Estimated by a model fitted to DFT

{"compound": "hexagonal LaGa2(10-11)/hexagonal NiAs(10-10)", "method": "ML-estimated r2SCAN+rVV10", "ideal work of separation [J m-2]": 1.88}
{"compound": "Fm-3m TiC(100) on F-43m TbNiSb(100)", "method": "ML-estimated r2SCAN+rVV10", "remark": "this method failed a lab check: work of separation", "ideal work of separation [J m-2]": 2.07}
{"compound": "monoclinic TaAs2(20-1)/grossite CaAl4O7(100)", "method": "ML-estimated r2SCAN+rVV10", "remark": "this method failed a lab check: work of separation", "ideal work of separation [J m-2]": 0.67}
{"compound": "cubic YPt3(111)/hexagonal Na3As(10-10)", "method": "ML-estimated r2SCAN+rVV10", "remark": "this method failed a lab check: work of separation", "ideal work of separation [J m-2]": 1.27}
{"compound": "rhombohedral SrZrN2(10-14)/orthorhombic Ag2SO4(111)", "method": "ML-estimated r2SCAN+rVV10", "ideal work of separation [J m-2]": 1.46}
{"compound": "hexagonal Nb2GaC(0001)/orthorhombic ScGe(111)", "method": "ML-estimated r2SCAN+rVV10", "ideal work of separation [J m-2]": 3.64}
{"compound": "cubic TiRu(110)/trigonal CaZn2As2(10-11)", "method": "ML-estimated r2SCAN+rVV10", "remark": "this method failed a lab check: work of separation", "ideal work of separation [J m-2]": 1.89}
{"compound": "cubic Nb3Pt(110)/orthorhombic Y3TaO7(100)", "method": "ML-estimated r2SCAN+rVV10", "remark": "this method failed a lab check: work of separation", "ideal work of separation [J m-2]": 2.56}
{"compound": "orthorhombic ScAlO3(100)/cubic ZrO2(110)", "method": "ML-estimated r2SCAN+rVV10", "ideal work of separation [J m-2]": 2.28}
{"compound": "cubic Fe(100)/rock-salt MgO(100)", "method": "ML-estimated r2SCAN+rVV10", "remark": "this method failed a lab check: work of separation", "ideal work of separation [J m-2]": 2.32}
{"compound": "Pmmn Cu3Al(001) on Fm-3m Pt(111)", "method": "ML-estimated r2SCAN+rVV10", "ideal work of separation [J m-2]": 4.12}
{"compound": "cubic LaS(100)/tetragonal MnPd(001)", "method": "ML-estimated r2SCAN+rVV10", "ideal work of separation [J m-2]": 2}